These calculated values have been blurred a little, so none is exact

Q: What does approximate HSE06 hybrid DFT give for vanadium substituting for silicon next to phosphorus substituting for carbon in 4H-silicon carbide?
A: The transition level above valence band (+2/+1) is 1.06 eV.